A fitted model's guesses for materials that may not exist (not calculations).

[ML-r²SCAN+SOC] AgTcCl5 [P-1]: bandgap (r2SCAN, SOC included) = 1.1 eV
[ML-r2SCAN] beryllium selenide [Fm-3m], temp. 300 K: phonon frequency below which 50% of the heat is carried = 102 1/cm